Estimated by a model fitted to DFT

Calculations on bcc W(110) on TiW(100) [bcc (100)] with surrogate r²SCAN+rVV10 yield a work of separation (WoS) of 4.99 J m-2.
Calculations on Cmcm ScGe2(010) on P-3m1 Ni2In3(10-10) with surrogate r²SCAN+rVV10 yield a work of separation (WoS) of 2.38 J m-2.
With surrogate r²SCAN+rVV10, we obtain for VN(100) on TaC(100) a work of separation (WoS) of 1.53 J m-2.
With surrogate r²SCAN+rVV10, we obtain for Li₂ZrF₆(101̄0) on HgCdTe₂(100) [zincblende (110)] a work of separation (WoS) of 0.21 J m-2.
Calculations on Cr(100) on BaBiO₃(111) with surrogate r²SCAN+rVV10 (remark: this method failed a lab check: work of separation) yield a work of separation (WoS) of 2.95 J m-2.
With surrogate r²SCAN+rVV10, we obtain for TaN(101̄0) (P6̄m2) on PtGe₂(101) a work of separation (WoS) of 1.47 J m-2.
With surrogate r²SCAN+rVV10, we obtain for fcc Co(100) on V₂C(010) a work of separation (WoS) of 4.55 J m-2.
With surrogate r²SCAN+rVV10, we obtain for Bi₂Ir₂O₇(111) on Sb₂TeSe₂(0001) (remark: this method failed a lab check: work of separation) a work of separation (WoS) of 0.67 J m-2.
With surrogate r²SCAN+rVV10, we obtain for Ta₂C(0001) on LaH₂(111) a work of separation (WoS) of 2.37 J m-2.
With surrogate r²SCAN+rVV10, we obtain for Ni₃C(011̄2) on CeO₂(111) (remark: this method failed a lab check: work of separation) a work of separation (WoS) of 2.02 J m-2.
With surrogate r²SCAN+rVV10, we obtain for the Pb(001)–SrHfO₃(001) (orthorhombic perovskite type) interface (remark: this method failed a lab check: a work of adhesion's change between two substrates) an interfacial cleavage energy of 0.55 J m-2.
Calculations on Ta₂Se(001) on NbB₂(101̄1) with surrogate r²SCAN+rVV10 yield a work of separation (WoS) of 0.63 J m-2.